Machine-learning estimates for materials that may not exist (not simulated directly):

EuTaCu3Sn4 (#200) by ML-DFT (r2SCAN) => cohesive energy per atom 3.97 eV per atom
RuNi (#12) by ML-DFT (r2SCAN) => cohesive energy per atom 5.36 eV per atom